Within ML-HSE06+SOC, an In0.25Al0.75As0.9375P0.0625/AlGaAs (Al fraction 0.8125) heterostructure, pseudomorphic on AlAs0.5625P0.4375(001) (remark: this method failed a lab check) is found to have an Ec(Al0.8125Ga0.1875As) - Ec(In0.25Al0.75As0.9375P0.0625) of 0.07 eV.
Within ML-HSE06+SOC, a CdMgS (Cd fraction 0.9375)/InP heterostructure, pseudomorphic on InP(001) (remark: this method failed a lab check) is found to have an Ec(InP) - Ec(Cd0.9375Mg0.0625S) of 0.13 eV.
In0.1875Al0.8125As0.0625Sb0.9375/Al0.0625Ga0.9375Sb on GaSb(001) was studied in ML-HSE06+SOC (remark: this method failed a lab check), where its Ec(Al0.0625Ga0.9375Sb) - Ec(In0.1875Al0.8125As0.0625Sb0.9375) equals -0.42 eV.
Within ML-HSE06+SOC, an InAs/InAlSb (In fraction 0.125) heterostructure, pseudomorphic on GaSb(001) (remark: this method failed a lab check) is found to have an Ec(In0.125Al0.875Sb) - Ec(InAs) of 1.40 eV.
an In0.5625Al0.25Ga0.1875As/AlGaSb (Al fraction 0.625) heterostructure, pseudomorphic on InAs(001) was studied in ML-HSE06+SOC (remark: this method failed a lab check), where its Ec(Al0.625Ga0.375Sb) - Ec(In0.5625Al0.25Ga0.1875As) equals 1.04 eV.
an In0.1875Ga0.8125As0.6875Sb0.3125/In0.5Al0.5As0.1875Sb0.8125 heterostructure, pseudomorphic on In0.0625Al0.9375Sb(001) was studied in ML-HSE06+SOC (remark: this method failed a lab check), where its Ec(In0.5Al0.5As0.1875Sb0.8125) - Ec(In0.1875Ga0.8125As0.6875Sb0.3125) equals 0.90 eV.
Within ML-HSE06+SOC, an In0.6875Ga0.3125As0.875P0.125/In0.25Al0.4375Ga0.3125As0.25P0.3125Sb0.4375 heterostructure, pseudomorphic on InP(001) (remark: this method failed a lab check) is found to have an Ec(In0.25Al0.4375Ga0.3125As0.25P0.3125Sb0.4375) - Ec(In0.6875Ga0.3125As0.875P0.125) of 0.93 eV.
Within ML-HSE06+SOC, a ZnSeTe (Te fraction 0.375)/InP heterostructure, pseudomorphic on Cd0.0625Mg0.9375Se(110) (remark: this method failed a lab check) is found to have an Ec(InP) - Ec(ZnSe0.625Te0.375) of -0.40 eV.
a Hg0.25Zn0.75S0.9375Te0.0625/InGaAs (In fraction 0.3125) heterostructure, pseudomorphic on GaSb(001) was studied in ML-HSE06+SOC (remark: this method failed a lab check), where its Ec(In0.3125Ga0.6875As) - Ec(Hg0.25Zn0.75S0.9375Te0.0625) equals -0.20 eV.
Within ML-HSE06+SOC, an InAlP (In fraction 0.5625)/In0.0625Al0.25Ga0.6875As heterostructure, pseudomorphic on GaAs(001) (remark: this method failed a lab check) is found to have an Ec(In0.0625Al0.25Ga0.6875As) - Ec(In0.5625Al0.4375P) of -0.06 eV.
an In0.25Ga0.75As0.25P0.75/In0.25Al0.375Ga0.375As heterostructure, pseudomorphic on InP(001) was studied in ML-HSE06+SOC (remark: this method failed a lab check), where its Ec(In0.25Al0.375Ga0.375As) - Ec(In0.25Ga0.75As0.25P0.75) equals 0.01 eV.
Within ML-HSE06+SOC, AlAs/Si0.59375Ge0.40625 on Si0.75Ge0.25(001) (remark: this method failed a lab check) is found to have an Ec(Si0.59375Ge0.40625) - Ec(AlAs) of 0.00 eV.
Within ML-HSE06+SOC, ZnS/In0.25Al0.25Ga0.5As0.3125Sb0.6875 on AlP(001) (remark: this method failed a lab check) is found to have an Ec(In0.25Al0.25Ga0.5As0.3125Sb0.6875) - Ec(ZnS) of -0.34 eV.
Within ML-HSE06+SOC, a GaAsSb (Sb fraction 0.625)/HgZnSe (Hg fraction 0.3125) heterostructure, pseudomorphic on Zn0.3125Cd0.6875Se(110) (remark: this method failed a lab check) is found to have an Ec(Hg0.3125Zn0.6875Se) - Ec(GaAs0.375Sb0.625) of -0.51 eV.
Within ML-HSE06+SOC, an In0.5Al0.0625Ga0.4375As/In0.625Al0.25Ga0.125As heterostructure, pseudomorphic on GaAs(001) (remark: this method failed a lab check) is found to have an Ec(In0.625Al0.25Ga0.125As) - Ec(In0.5Al0.0625Ga0.4375As) of 0.09 eV.
Within ML-HSE06+SOC, an InAsSb (Sb fraction 0.125)/InPSb (Sb fraction 0.5) heterostructure, pseudomorphic on GaSb(001) (remark: this method failed a lab check) is found to have an Ec(InP0.5Sb0.5) - Ec(InAs0.875Sb0.125) of 0.51 eV.
Within ML-HSE06+SOC, a HgCdTe (Hg fraction 0.375)/In0.5Al0.125Ga0.375Sb heterostructure, pseudomorphic on InSb(110) (remark: this method failed a lab check) is found to have an Ec(In0.5Al0.125Ga0.375Sb) - Ec(Hg0.375Cd0.625Te) of -0.11 eV.
Within ML-HSE06+SOC, a GaSb/Hg0.3125Zn0.6875Se0.1875Te0.8125 heterostructure, pseudomorphic on In0.625Al0.375As(001) (remark: this method failed a lab check) is found to have an Ec(Hg0.3125Zn0.6875Se0.1875Te0.8125) - Ec(GaSb) of -0.29 eV.
Within ML-HSE06+SOC, an In0.1875Al0.125Ga0.6875Sb/AlGaSb (Al fraction 0.4375) heterostructure, pseudomorphic on GaSb(001) (remark: this method failed a lab check) is found to have an Ec(Al0.4375Ga0.5625Sb) - Ec(In0.1875Al0.125Ga0.6875Sb) of 0.32 eV.
Within ML-HSE06+SOC, a HgMgS (Hg fraction 0.0625)/InGaP (In fraction 0.125) heterostructure, pseudomorphic on GaAs(001) (remark: this method failed a lab check) is found to have an Ec(In0.125Ga0.875P) - Ec(Hg0.0625Mg0.9375S) of -0.06 eV.
a HgZnSe (Hg fraction 0.375)/Al0.1875Ga0.8125As0.0625Sb0.9375 heterostructure, pseudomorphic on Hg0.5625Mg0.4375S(001) was studied in ML-HSE06+SOC (remark: this method failed a lab check), where its Ec(Al0.1875Ga0.8125As0.0625Sb0.9375) - Ec(Hg0.375Zn0.625Se) equals 0.93 eV.
Within ML-HSE06+SOC, an AlGaAs (Al fraction 0.125)/In0.5Al0.1875Ga0.3125P heterostructure, pseudomorphic on GaAs(001) (remark: this method failed a lab check) is found to have an Ec(In0.5Al0.1875Ga0.3125P) - Ec(Al0.125Ga0.875As) of 0.20 eV.
a ZnSeTe (Te fraction 0.9375)/GaSb heterostructure, pseudomorphic on ZnSe0.0625Te0.9375(110) was studied in ML-HSE06+SOC (remark: this method failed a lab check), where its Ec(GaSb) - Ec(ZnSe0.0625Te0.9375) equals -0.43 eV.
Al0.5625Ga0.4375As0.9375Sb0.0625/Al0.0625Ga0.9375As0.75Sb0.25 on GaSb(001) was studied in ML-HSE06+SOC (remark: this method failed a lab check), where its Ec(Al0.0625Ga0.9375As0.75Sb0.25) - Ec(Al0.5625Ga0.4375As0.9375Sb0.0625) equals -0.36 eV.